compound	symmetry	functional	result
Ba4Pd3In	I4/mmm, tetragonal	ML-DFT-r2SCAN	Drude plasma energy ħΩ_p 3.07 eV
Ta3Nb2Mo3Rh3N4	R-3m, rhombohedral	ML-r2SCAN, from the Fermi surface	mean intraband plasma frequency 3.34 eV
Ta2O	Fmmm	ML-DFT-r2SCAN	Drude plasma energy ħΩ_p 4.11 eV
La2YSi6	Cmcm, orthorhombic	ML-DFT-r2SCAN	Drude plasma energy ħΩ_p 3.75 eV
Pd7Zn	Fm-3m	ML-DFT-r2SCAN	Drude plasma energy ħΩ_p 5.93 eV
Zr6ZnSn	Pm-3, cubic	an ML model of the bands' velocities (r2SCAN, with PBEsol's spin-orbit correction)	plasma energy ħω_p (r2SCAN) 3.28 eV
Cu5Zn4	I4/mmm, tetragonal	ML-DFT-r2SCAN	Drude plasma energy ħΩ_p 8.94 eV
Sc3Ag7SnTe6S4	P3m1, trigonal	ML-r2SCAN+rVV10	Drude plasma energy ħΩ_p 0.98 eV
ordered LaGe0.5Si0.5	P2_1/m, monoclinic	ML-DFT-r2SCAN	Drude plasma energy ħΩ_p 2.88 eV
Zr4Zn5Ir6Pd	Cmme, orthorhombic	ML-DFT-r2SCAN	Drude plasma energy ħΩ_p 3.12 eV
Bi3Rh3O11	Pn-3, cubic	ML-DFT-r2SCAN	Drude plasma energy ħΩ_p 1.15 eV
Nb4CrRu3	Cm, monoclinic	ML-DFT-r2SCAN	Drude plasma energy ħΩ_p 3.35 eV